Surrogate-model predictions

Compound, Space group, System, Functional, Result
InGaZnO4, P2/m, "Hf_In-Hf_Zn complex, an ordered alloy", ML-predicted HSE06, binding energy (positive if they attract) (Hf_In(+1) + Hf_Zn(+2) → Hf_In–Hf_Zn(+3)) -0.29 eV
alpha-GaN, -, 1NN complex of F substituting for N with an extra Ga atom between lattice sites, ML-predicted HSE06, binding energy (positive if they attract) (Fermi level at the valence band's top) -2.47 eV
Ga2O3, C2/m, "migration of interstitial Pd, β-phase, charge 0", ML-predicted HSE06, migration enthalpy 0.3 eV
h-BN, P63/mmc, complex of a vacancy left by a missing N atom and one Li atom in place of a host B atom at nearest-neighbour separation, ML-estimated HSE06, binding energy (positive if they attract) (Li_B(0) + v_N(+1) → Li_B–v_N(+1)) 3.75 eV
4H-SiC, -, substitutional Sc on the Si sublattice next to a Si interstitial, surrogate HSE06, charge-conserving binding energy for Sc_Si(-1) + Si_i(+1) → Sc_Si–Si_i(0) 1.1 eV
polar orthorhombic HfO2, -, P on Hf's site next to P on Hf's site, ML-estimated HSE06, reaction energy gain for P_Hf(-3) + P_Hf(-1) → P_Hf–P_Hf(-4) 1.01 eV
BAs, -, "mobile interstitial Mn in charge state +2, zinc-blende", ML-predicted r2SCAN, migration barrier 1.95 eV
ZB InP, -, complex of arsenic substituting for indium and arsenic replacing a phosphorus atom, ML-estimated HSE06, neutral complex dissociation energy 0.53 eV
"hafnon, HfSiO4", -, Nb on Si's site next to Sr on Si's site, estimated HSE06, binding energy (positive if they attract) (between neutral defects) 3.42 eV
α-Al2O3, -, Li on Al's site next to interstitial Cr, surrogate HSE06, energy released by the reaction Li_Al(-1) + Cr_i(+3) → Li_Al–Cr_i(+2) 2.71 eV
zinc-blende GaP, F-43m, first-neighbour pair formed by Mg at a site normally held by Ga and Ag on the Ga sublattice, ML-HSE06, defect-pair binding energy for Ag_Ga(0) + Mg_Ga(-1) → Ag_Ga–Mg_Ga(-1) 0.15 eV
ZrO2, P42/nmc, "mobile interstitial Sn with charge +4, tetragonal", ML-predicted HSE06, diffusion barrier 2.61 eV